Estimated by a model fitted to DFT

ML-r²SCAN+rVV10 predicts that TiTc(100) on Ti6O(10-10) has a work of separation W_sep of 5.52 J/m^2.
ML-r²SCAN+rVV10 gives AgLaOS(102) on BaTiF6(11-20) a work of separation W_sep of 0.66 J/m^2.
ML-r²SCAN+rVV10 predicts that Zr2Ni(101) on Mo2N(100) has a work of separation W_sep of 3.49 J/m^2.
ML-r²SCAN+rVV10 predicts that CuAlS2(101) on ZnGeP2(101) has a work of separation W_sep of 1.34 J/m^2.
ML-r²SCAN+rVV10 gives Mn2Au(001) on TaGe2(10-10) a work of separation W_sep of 3.23 J/m^2.
ML-r²SCAN+rVV10 gives AgLaOS(001) on BaCu2O2(001) a work of separation W_sep of 1.84 J/m^2.
ML-r²SCAN+rVV10 predicts that Fm-3m InTe(100) on Pm-3m CoAl(110) has a work of separation W_sep of 1.41 J/m^2.
ML-r²SCAN+rVV10 gives Cs2PtCl6(111) on MnTe(0001) a work of separation W_sep of 0.18 J/m^2.
ML-r²SCAN+rVV10 gives Zr2Ni(110) on TmMg(110) a work of separation W_sep of 2.79 J/m^2.
ML-r²SCAN+rVV10 predicts that La2BiO2(103) on BeTe(110) (remark: this method failed a lab check: work of separation) has a work of separation W_sep of 0.75 J/m^2.
ML-r²SCAN+rVV10 gives NbIr(101) on NaBr(100) (remark: this method failed a lab check: work of separation) a work of separation W_sep of 0.56 J/m^2.
ML-r²SCAN+rVV10 gives the Cr(110)/LaScO3(001) interface (remark: this method failed a lab check: a work of adhesion's change between two substrates) a work of separation W_sep of 2.1 J/m^2.
ML-r²SCAN+rVV10 gives the RuAl(110)/TiAl-ended Ti3AlN(001) interface (remark: this method has passed no lab check, and failed one on pairs that react) a work of separation W_sep of 4.02 J/m^2.
ML-r²SCAN+rVV10 predicts that Pm-3m ThRh3(111) on P63/mmc Zr(10-11) has a work of separation W_sep of 4.17 J/m^2.
ML-r²SCAN+rVV10 gives Cr2AlC(0001) on Co2Si(100) a work of separation W_sep of 5.2 J/m^2.
ML-r²SCAN+rVV10 predicts that TaS2(0001) on Pt3Ge(101) has a work of separation W_sep of 1.7 J/m^2.
ML-r²SCAN+rVV10 gives Pm-3m RuAl(100) on Fm-3m Ag(110) a work of separation W_sep of 2.86 J/m^2.
ML-r²SCAN+rVV10 gives HfTe3(001) on ZrSi2(001) a work of separation W_sep of 0.77 J/m^2.
ML-r²SCAN+rVV10 gives Pt(100) on Sr3P2O8(0001) (remark: this method failed a lab check: work of separation) a work of separation W_sep of 0.65 J/m^2.
ML-r²SCAN+rVV10 gives Fm-3m Co(111) on C2/c BiO2(111) (remark: this method failed a lab check: work of separation) a work of separation W_sep of 3.81 J/m^2.
ML-r²SCAN+rVV10 gives β-W(110) on Ir3Si(001) a work of separation W_sep of 6.02 J/m^2.
ML-r²SCAN+rVV10 predicts that Al(110) on NdCd(100) has a work of separation W_sep of 2.29 J/m^2.
ML-r²SCAN+rVV10 predicts that V2AlC(0001) on SiO2(001) [P41212] (remark: this method failed a lab check: work of separation) has a work of separation W_sep of 2.87 J/m^2.
ML-r²SCAN+rVV10 gives Be(0001) on V2C(110) (ζ-Fe2N structure) (remark: this method has passed no lab check, and failed one on pairs that react) a work of separation W_sep of 3.69 J/m^2.
ML-r²SCAN+rVV10 predicts that CsPbF3(100) on Ba2PCl(10-14) has a work of separation W_sep of 1.02 J/m^2.
ML-r²SCAN+rVV10 predicts that WB(001) on MgCu2(100) has a work of separation W_sep of 3.25 J/m^2.
ML-r²SCAN+rVV10 predicts that VNi3(112) on Ta3B2(110) has a work of separation W_sep of 5.16 J/m^2.
ML-r²SCAN+rVV10 gives P63/mmc Be(0001) on C2/m NbSb2(001) a work of separation W_sep of 2.7 J/m^2.
ML-r²SCAN+rVV10 predicts that hexagonal Si3N4(10-10) on PrBr3(10-10) has a work of separation W_sep of 0.49 J/m^2.
ML-r²SCAN+rVV10 predicts that Sr2GeSe4(100) on c-BN(110) has a work of separation W_sep of 0.4 J/m^2.
ML-r²SCAN+rVV10 predicts that Fm-3m RbBr(100) on Pmc21 InGaN2(010) [wurtzite (10-10)] has a work of separation W_sep of 0.45 J/m^2.
ML-r²SCAN+rVV10 gives AlTi4N3(0001) on LaZn(111) a work of separation W_sep of 2.98 J/m^2.